Machine-learning estimates for real and hypothetical materials (not first-principles results)

formula	space group	system	method	remark	result
As4TiZr4	#87	-	ML-DFT-HSE06	-	predicted bandgap energy 0.00 eV
O12ScY7(110) surface	#2	-	ML-RPBE	-	RPBE ΔE_ads(*H) 0.81 eV
C7Ta6Zr3(2-1-11) surface	#162	-	ML-RPBE	-	RPBE ΔE_ads(*S) -2.92 eV
As2InK2Li	#64	manganese substituting for indium	ML-DFT-HSE06	further charges may be stable	(0/−) thermodynamic transition level above the valence band edge 0.39 eV
Mg2O11PdSi2Sr2Zn	#143	temperature: 300 K	ML-DFT-r2SCAN	-	kL (no isotope scattering) 1.96 W m⁻¹ K⁻¹
Al18Au4Fe13In2Tb4	#99	-	ML-DFT-PBEsol	-	ρ(300 K) 43.7 uOhm cm
C11H17Br3O4	P21	-	ML-r2SCAN+rVV10	-	CBM effective mass 7.4 mₑ
Cd6Cu7	#217	-	ML-DFT-HSE06	-	predicted bandgap energy 0.00 eV
a-Sr0.46Ta0.29Zr0.25O1.69	-	-	ML-DFT-r2SCAN	a learned potential made the glass	static k value 15.9
O3SnTi	#223	-	ML-DFT-r2SCAN	-	effective mass of holes 0.81 mₑ
a-HfO2/crystalline Mo3YN4 interface, with 2 O/nm² at the interface	-	-	ML-DFT-r2SCAN	a learned potential made the glass	W_sep (unrelaxed) 3.45 J/m^2
CuGeMg(101) surface	#47	-	ML-DFT-r2SCAN	-	work function φ 3.76 eV
amorphous lanthanum silicon oxynitride (Si/(La+Si) = 0.26, N/(N+O) = 0.43)	-	-	ML-r2SCAN+rVV10	a learned potential made the glass	mass density 5.71 g/cm^3
Cs2Ni9O29Te3Ti5	#51	-	ML-r2SCAN+U	-	formation enthalpy -1.95 eV atom⁻¹
LaMgN3Ti(110) surface	#107	-	ML-DFT-r2SCAN	-	specific surface energy 1.28 J/m^2
Cd(10-10)/monolayer MoSSe (Se side down) contact	-	-	ML-r2SCAN+rVV10 with HSE06 band edges	this method failed a lab check	n-SBH 0.68 eV
NiAs2/Si(100) interface	-	-	ML-r2SCAN with HSE06 band edges	this method failed a lab check	n-SBH 0.58 eV
Hf(0001)–orthorhombic perovskite-type LaInO3(100) interface	-	-	ML-r2SCAN+rVV10 with HSE06 band edges	-	n-SBH 0.60 eV
cubic ZnSe(110) deposited on orthorhombic Ru5Si3(110)	-	-	ML-r2SCAN+rVV10	this method failed a lab check	ideal work of separation 1.89 J/m^2
In(101)–Mo-terminated CuAl2-type Mo2B(001) interface	-	-	ML-r2SCAN+rVV10	this method failed a lab check	ideal work of separation 3.04 J/m^2
orthorhombic Te2SO7(010)/trigonal SrMg2Bi2(0001) interface, fit 2	-	-	ML-r2SCAN+rVV10 with HSE06 band edges	-	valence band discontinuity ΔEv (positive if higher in the film) -4.92 eV
B2O3	Ia-3	interstitial O	ML-DFT-HSE06	further charges may be stable	(+/0) thermodynamic transition level above the valence band edge 1.04 eV
ordered V2Sn0.5Ge0.5C	#187	-	ML-DFT-r2SCAN	-	ρ(300 K) 27.8 uOhm cm
GaHgNi4V(100) surface	#71	-	ML-DFT-r2SCAN	-	work function φ 4.68 eV